{"formula": "RhGe₂", "sg": "P3̄m1", "xc": "ML-OFR2", "estimated energy band gap [eV]": 0.0}
{"formula": "ZrNb₂C₂", "sg": "Fddd", "xc": "ML-BEEF-vdW", "estimated energy band gap [eV]": 0.0}